junction between GaP0.1875As0.8125 and GaSb0.1875As0.8125, coherently strained to (110)-oriented InP by ML-HSE06+SOC (remark: this method failed a lab check) -> band offset VBM(GaAs0.8125P0.1875) − VBM(GaAs0.8125Sb0.1875) -0.2 eV